Neural-network predictions for real and hypothetical materials (not calculations)

Compound & Symmetry & System & Theory & Result \\
\hline
CuP₂Br & No. 14 & - & ML-HSE & predicted band gap 1.98 eV \\
Rb₂Cu₂O₃ & No. 46 & neutral copper-site vacancy (VCu), μ_Cu at the Cu-rich limit & ML-r2SCAN+U & defect formation energy 1.67 eV \\